- Si (110)/RhPb interface: ML-r²SCAN with HSE06 band edges (remark: this method failed a lab check) electron barrier 0.60 eV
- Si (111)/ScRu interface: ML-r²SCAN with HSE06 band edges (remark: this method failed a lab check) electron barrier 0.31 eV
- O-terminated diamond (110)/TaNi2Ga interface: ML-r²SCAN with HSE06 band edges (remark: this method failed a lab check) electron barrier 3.35 eV
- Nb3Ir on Ge(110): ML-r²SCAN with HSE06 band edges (remark: this method failed a lab check) electron barrier 0.53 eV
- 4H-SiC (0001)/Y3Au2 interface: ML-r²SCAN with HSE06 band edges (remark: this method failed a lab check) electron barrier 1.18 eV
- Si (111)/YCo3 interface, with interfacial Mo: ML-r²SCAN with HSE06 band edges (remark: this method failed a lab check) electron barrier 0.38 eV
- GaN (10-10)/Zr2Si interface: ML-r²SCAN with HSE06 band edges (remark: this method failed a lab check) electron barrier 0.78 eV
- AlGaSb2 (001)/MoAl5 interface: ML-r²SCAN with HSE06 band edges (remark: this method failed a lab check) electron barrier 0.40 eV
- TaNi2 on InGaP2(001): ML-r²SCAN with HSE06 band edges (remark: this method failed a lab check) electron barrier 0.82 eV
- AlN (000-1)/ZrNi2Si2 interface: ML-r²SCAN with HSE06 band edges (remark: this method failed a lab check) electron barrier 2.16 eV
- β-Ga2O3 (-201)/VB interface: ML-r²SCAN with HSE06 band edges (remark: this method failed a lab check) electron barrier -0.22 eV
- AlN (10-10)/WIr3 interface: ML-r²SCAN with HSE06 band edges (remark: this method failed a lab check) electron barrier 3.04 eV
- Si (111)/ScIr2 interface: ML-r²SCAN with HSE06 band edges (remark: this method failed a lab check) electron barrier 0.54 eV
- F-terminated diamond (111)/Hf2Ga3 interface: ML-r²SCAN with HSE06 band edges (remark: this method failed a lab check) electron barrier 0.40 eV
- β-Ga2O3 (100)/AuSn interface: ML-r²SCAN with HSE06 band edges (remark: this method failed a lab check) electron barrier 0.57 eV
- 3C-SiC (001)/TaTe2 interface: ML-r²SCAN with HSE06 band edges (remark: this method failed a lab check) electron barrier 0.18 eV
- ZnO (0001)/Hf3Ge2 interface: ML-r²SCAN with HSE06 band edges (remark: this method failed a lab check) electron barrier -0.71 eV
- Ta3Sn on InAlAs2(001): ML-r²SCAN with HSE06 band edges (remark: this method failed a lab check) electron barrier 0.60 eV
- GaN (000-1)/Ca5Ag3 interface: ML-r²SCAN with HSE06 band edges (remark: this method failed a lab check) electron barrier 0.92 eV
- O-terminated diamond (001)/VN interface: ML-r²SCAN with HSE06 band edges (remark: this method failed a lab check) electron barrier 3.38 eV
- β-Ga2O3 (001)/ZrRh3 interface: ML-r²SCAN with HSE06 band edges (remark: this method failed a lab check) electron barrier 0.23 eV
- ErAs on c-BN(110): ML-r²SCAN with HSE06 band edges (remark: this method failed a lab check; 4f levels left out) electron barrier 2.60 eV
- AlN (000-1)/ZrH interface: ML-r²SCAN with HSE06 band edges (remark: this method failed a lab check) electron barrier 2.00 eV
- GaP (001)/Co2P interface: ML-r²SCAN with HSE06 band edges (remark: this method failed a lab check) electron barrier 1.23 eV